{"compound": "Fd-3m Ge(110) on Pna21 LiB3O5(100)", "method": "ML-r²SCAN+rVV10", "remark": "this method failed a lab check", "work of interfacial separation [J m-2]": 0.5}
{"compound": "Im-3m Na(110) on R-3 BiI3(0001)", "method": "ML-r²SCAN+rVV10", "remark": "this method failed a lab check", "work of interfacial separation [J m-2]": 0.7}
{"compound": "hexagonal LaCu2 (10-11) with a cubic PbSe (100) overlayer", "method": "ML-r²SCAN+rVV10", "remark": "this method failed a lab check", "work of interfacial separation [J m-2]": 1.5}
{"compound": "α-SrTa2O6 (100) with a half-Heusler HoNiSb (100) overlayer", "method": "ML-r²SCAN+rVV10", "remark": "this method failed a lab check", "work of interfacial separation [J m-2]": 1.2}
{"compound": "c-BN (110) with a hexagonal Ru (0001) overlayer", "method": "ML-r²SCAN+rVV10", "remark": "this method failed a lab check", "work of interfacial separation [J m-2]": 2.2}
{"compound": "tetragonal NbO2 (100) with a tetragonal PrSF (001) overlayer", "method": "ML-r²SCAN+rVV10", "remark": "this method failed a lab check", "work of interfacial separation [J m-2]": 0.7}
{"compound": "kesterite Cu2ZnGeTe4 (001) with an orthorhombic InBr (010) overlayer", "method": "ML-r²SCAN+rVV10", "remark": "this method failed a lab check", "work of interfacial separation [J m-2]": 0.5}
{"compound": "orthorhombic Sb2S3 (100) with a tetragonal NbAs (101) overlayer", "method": "ML-r²SCAN+rVV10", "remark": "this method failed a lab check", "work of interfacial separation [J m-2]": 1.5}
{"compound": "rhombohedral GeTe (11-20) with a tetragonal WB (001) overlayer", "method": "ML-r²SCAN+rVV10", "remark": "this method failed a lab check", "work of interfacial separation [J m-2]": 1.5}
{"compound": "orthorhombic CoB (210) with a cubic NbO (100) overlayer", "method": "ML-r²SCAN+rVV10", "remark": "this method failed a lab check", "work of interfacial separation [J m-2]": 4.6}
{"compound": "Fm-3m NiSi2(110) on F-43m NbFeSb(110)", "method": "ML-r²SCAN+rVV10", "remark": "this method failed a lab check", "work of interfacial separation [J m-2]": 3.2}
{"compound": "cubic Xe (111) with a monoclinic MgGeO3 (110) overlayer", "method": "ML-r²SCAN+rVV10", "remark": "this method failed a lab check", "work of interfacial separation [J m-2]": 0.2}
{"compound": "η′-Cu6Sn5 (100) with a rock-salt CdO (100) overlayer", "method": "ML-r²SCAN+rVV10", "remark": "this method failed a lab check", "work of interfacial separation [J m-2]": 1.2}
{"compound": "cubic MnS (100) with a half-Heusler YPtSb (110) overlayer", "method": "ML-r²SCAN+rVV10", "remark": "this method failed a lab check", "work of interfacial separation [J m-2]": 1.0}
{"compound": "cubic Dy2O3 (110) with a cubic ZrN (100) overlayer", "method": "ML-r²SCAN+rVV10", "remark": "this method failed a lab check", "work of interfacial separation [J m-2]": 1.4}
{"compound": "cubic CaO (100) with a trigonal Sb2Te (0001) overlayer", "method": "ML-r²SCAN+rVV10", "remark": "this method failed a lab check", "work of interfacial separation [J m-2]": 0.3}
{"compound": "hexagonal LaSeF (10-12) with a hexagonal V2AlC (0001) overlayer, coincidence cell 2", "method": "ML-r²SCAN+rVV10", "remark": "this method failed a lab check", "work of interfacial separation [J m-2]": 2.0}
{"compound": "P-3m1 SiTe2(0001) on F-43m BAs(111)B", "method": "ML-r²SCAN+rVV10", "remark": "this method failed a lab check", "work of interfacial separation [J m-2]": 0.7}
{"compound": "orthorhombic SiS2 (110) with a cubic CaO (100) overlayer", "method": "ML-r²SCAN+rVV10", "remark": "this method failed a lab check", "work of interfacial separation [J m-2]": 0.2}
{"compound": "rhombohedral Bi (01-12) with a cubic HfC (100) overlayer", "method": "ML-r²SCAN+rVV10", "remark": "this method failed a lab check", "work of interfacial separation [J m-2]": 0.9}
{"compound": "orthorhombic Sr2Ta2O7 (010) with a tetragonal CuInSe2 (110) overlayer", "method": "ML-r²SCAN+rVV10", "remark": "this method failed a lab check", "work of interfacial separation [J m-2]": 0.7}
{"compound": "P4/mbm Mo3B2(110) on Pnna SnWO4(010)", "method": "ML-r²SCAN+rVV10", "remark": "this method failed a lab check", "work of interfacial separation [J m-2]": 1.8}
{"compound": "tetragonal YSi2 (001) with a zinc-blende ZnTe (110) overlayer", "method": "ML-r²SCAN+rVV10", "remark": "this method failed a lab check", "work of interfacial separation [J m-2]": 0.6}
{"compound": "I4/mmm Ba2SnO4(001) on P63/m Nb3Se4(11-20)", "method": "ML-r²SCAN+rVV10", "remark": "this method failed a lab check", "work of interfacial separation [J m-2]": 0.5}
{"compound": "rhombohedral Bi (0001) with a cubic LaPd3 (100) overlayer", "method": "ML-r²SCAN+rVV10", "remark": "this method failed a lab check", "work of interfacial separation [J m-2]": 1.9}
{"compound": "Fm-3m Rb2O(111) on Fm-3m HfO2(111)", "method": "ML-r²SCAN+rVV10", "remark": "this method failed a lab check", "work of interfacial separation [J m-2]": 0.3}
{"compound": "rhombohedral MgTiO3 (0001) with an antiperovskite Sr3BiN (110) overlayer", "method": "ML-r²SCAN+rVV10", "remark": "this method failed a lab check", "work of interfacial separation [J m-2]": 1.4}
{"compound": "F-43m ZnS(100) on I4/mmm Rb2HgO2(001)", "method": "ML-r²SCAN+rVV10", "remark": "this method failed a lab check", "work of interfacial separation [J m-2]": 0.7}
{"compound": "bcc Mo (110) with a tetragonal AgAlS2 (101) overlayer", "method": "ML-r²SCAN+rVV10", "remark": "this method failed a lab check", "work of interfacial separation [J m-2]": 2.3}
{"compound": "tetragonal CuGaSe2 (110) with an AlB2-type ThNi2 (10-11) overlayer", "method": "ML-r²SCAN+rVV10", "remark": "this method failed a lab check", "work of interfacial separation [J m-2]": 2.0}
{"compound": "cubic KZnF3 (100) with a 413 MAX phase AlTi4N3 (0001) overlayer", "method": "ML-r²SCAN+rVV10", "remark": "this method failed a lab check", "work of interfacial separation [J m-2]": 2.4}
{"compound": "β-Lu2Si2O7 (110) with a β′-NbRu (101) overlayer", "method": "ML-r²SCAN+rVV10", "remark": "this method failed a lab check", "work of interfacial separation [J m-2]": 1.6}